# Estimates from a network trained on simulations

Calculations on a dilute Mo solute in Al (Fm-3m) with ML-DFT-r2SCAN yield a heat of solution from its element of -0.9 eV.
With ML-DFT-r2SCAN, we obtain for the (010) surface of CsSb2F7 (C2/c) (from the bulk band edges) an ionization potential of 7.2 eV.
With ML-DFT-r2SCAN, we obtain for Cs2Se2O3·H2O (C2/m) an electronic permittivity of 2.8.
Calculations on interstitial Na in CuAsS2 (P21/c) with an ML model of the study of a defect (r2SCAN+rVV10, against HSE06's band edges) (remark: further charges may be stable) yield a defect's formation energy in mid-gap, under the growth that favours it of 1.6 eV.
Calculations on BaFeHHfN2PSr (#59) with ML-DFT-r2SCAN yield a mean electron effective mass of 0.9 electron masses.
With ML-HSE06+SOC, we obtain for the interface of Ga<sub>0.875</sub>In<sub>0.125</sub>As with Ga<sub>0.75</sub>Al<sub>0.25</sub>As grown on GaAs(001) (remark: this method failed a lab check) a hole barrier from the first layer into the second of 0.2 eV.
Calculations on tetragonal Cs<sub>2</sub>CdBr<sub>2</sub>F<sub>2</sub>(1 0 0) surface (I4/mmm) (from the bulk band edges) with ML-DFT-HSE06 yield an ionization potential of 6.6 eV.
With ML-r2SCAN+rVV10, we obtain for Be(0001) bonded to zircon-type YVO<sub>4</sub>(100) (remark: this method failed a lab check) a work of separation of 0.8 J/m².
Calculations on orthorhombic Cs<sub>3</sub>HI<sub>2</sub>(1 1 3) surface (Amm2) with ML-r2SCAN+rVV10 yield an ionization potential of 4.0 eV.
Calculations on monoclinic MgSc<sub>4</sub>ZrN<sub>6</sub> (C2/m) with ML-r2SCAN, quasi-harmonic to first order yield a mean linear thermal expansion at 300 K by r2SCAN of 9 10⁻⁶/K.
Calculations on Mn as a dilute alloying solute in tetragonal phosphorus (I4<sub>1</sub>/amd) with ML-DFT-r2SCAN yield a heat of solution from its element of -0.4 eV.
With ML-r2SCAN+rVV10 with HSE06 band edges, we obtain for a cubic PbTe(100)/tetragonal SnO(001) junction a valence offset (film less substrate) of -0.3 eV.
With ML-r2SCAN with HSE06's shift, we obtain for a-Al<sub>0.85</sub>Pb<sub>0.1</sub>Si<sub>0.05</sub>O<sub>1.48</sub> (remark: a learned potential made the glass; this method failed a lab check) a predicted Tauc gap of 4.7 eV.
Calculations on monoclinic Rb<sub>3</sub>Ca<sub>2</sub>H<sub>4</sub>F<sub>3</sub>(1 1 0) surface (Cc) (from the bulk band edges) with ML-DFT-r2SCAN yield an ionization potential of 4.5 eV.
With ML-r2SCAN+rVV10, we obtain for cubic CsAcTe<sub>2</sub> (Fd-3m) a predicted band gap of 2.0 eV.
Calculations on hexagonal TaS<sub>2</sub>(0001) grown on cubic Pd<sub>3</sub>Sn(111) with ML-r2SCAN+rVV10 (remark: this method failed a lab check) yield a work of separation of 1.5 J/m².